ML estimates (not calculations):

[ML-DFT (r2SCAN)] MnPt2Ge in Cmcm, #63: states at Fermi level with spin-orbit coupling = 0.284 per eV per atom
[ML-DFT (r2SCAN)] Ir3CuY2 in R-3m, #166: states at Fermi level with spin-orbit coupling = 0.72 per eV per atom